1. CrCo₆Ga (Fm3̄m), (110) surface: ML-r²SCAN hydrogen adsorption energy calculated with the r²SCAN functional -0.76 eV
2. Au₂AlN₃ (Cmc2₁), (221) surface: ML-r2SCAN+rVV10 E_surf 1.26 J/m²